Estimates for ideal, clean interfaces

fcc copper(111) on top of cubic YIr2(111) by surrogate r2SCAN+rVV10 => work of separation (WoS) 3.08 J/m²
B2 NdHg(100) on top of tetragonal chromium dioxide (110) by surrogate r2SCAN+rVV10 => work of separation (WoS) 3.92 J/m²
tetragonal CoGa3(001) on top of tetragonal InGaAs2(100) [zincblende (110)] by surrogate r2SCAN+rVV10 (remark: this method failed a lab check: work of separation) => work of separation (WoS) 1.54 J/m²
P63/mmc Be(10-10) on P6/mmm YCo5(10-10) by surrogate r2SCAN+rVV10 => work of separation (WoS) 4.27 J/m²
rhombohedral calcium carbonate (10-14) on top of orthorhombic magnesium germanium nitride (010) by surrogate r2SCAN+rVV10 => work of separation (WoS) 0.97 J/m²
Pm-3m Sc3InN(111) on Fm-3m Ir(111) by surrogate r2SCAN+rVV10 => work of separation (WoS) 5.06 J/m²
orthorhombic V3B4(110) on top of CsCl-type TiRe(111) by surrogate r2SCAN+rVV10 => work of separation (WoS) 5 J/m²
fcc copper(111) on top of C15 PrPt2(100) by surrogate r2SCAN+rVV10 => work of separation (WoS) 2.86 J/m²
cubic gallium arsenide (110) on top of cubic barium stannate (100) by surrogate r2SCAN+rVV10 => work of separation (WoS) 1.03 J/m²
cobalt aluminide (110)/palladium monosilicide (011) by surrogate r2SCAN+rVV10 (remark: this method has passed no lab check, and failed one on pairs that react) => interfacial cleavage energy 2.99 J/m²
B2 PrCd(111) on top of face-centered cubic aluminum(100) by surrogate r2SCAN+rVV10 => work of separation (WoS) 1.89 J/m²
tetragonal CuAu(110) on top of rhombohedral copper indium oxide (01-12) by surrogate r2SCAN+rVV10 (remark: this method failed a lab check: work of separation) => work of separation (WoS) 1.4 J/m²